ML-DFT (r2SCAN) gives a dilute Si impurity in technetium (P6<sub>3</sub>/mmc) a heat of solution from its element of -0.81 eV.
ML-r2SCAN+rVV10 predicts that a dilute Ag solute in Bi (R-3m) has a heat of solution from its element of 1.09 eV.
ML-DFT (r2SCAN) gives a dilute Ge impurity in alpha-tantalum a heat of solution from its element of -0.56 eV.
ML-r2SCAN+rVV10 predicts that a dilute Te impurity in carbon (P6<sub>3</sub>/mmc) has a heat of solution from its element of 7.35 eV.